# Output of a DFT surrogate for possibly hypothetical materials

Calculations on Sr₂TeSe [Fm-3m] with ML-HSE06 yield an ε_s of 10.7.
Calculations on magnesium vacancy (V_Mg) diffusion in Zn₂MgWO₆ [P2₁/c] (ion charge: 2, path: the easiest) with ML-r2SCAN on a learned potential's paths yield a migration energy ΔE_m of 2.72 eV.
With ML-r2SCAN+rVV10, we obtain for 1L WSi₂N₄/titanium ditelluride an energy per unit area to separate the interface into unrelaxed slabs of 0.28 J m-2.
With ML-r2SCAN+rVV10, we obtain for the cadmium(0001)/Zr-terminated orthorhombic perovskite-type strontium zirconate (010) interface (remark: this method failed a lab check) a W_sep of 0.67 J m-2.
Calculations on silica with a Mo₃Ru metal gate with ML-r²SCAN (remark: a learned potential made the glass; this method failed a lab check) yield an effective workfunction Φ_eff of 4.10 eV.
Calculations on Na5TaS4Cl2 [Amm2] with ML-r2SCAN+rVV10 yield an electron effective mass m* of 1.83 m0.
Calculations on InZrSbO₆ [P2₁/c] with ML-r2SCAN+rVV10 yield a hole effective mass of 4.4 m0.
Calculations on zirconia with a CaCo metal gate with ML-r²SCAN (remark: a learned potential made the glass; this method failed a lab check) yield an effective workfunction Φ_eff of 3.53 eV.